crystal; space group; method; E_f [eV atom⁻¹]
Zr7TiAs16O56; P-1, no. 2; ML-PBE0; -1.9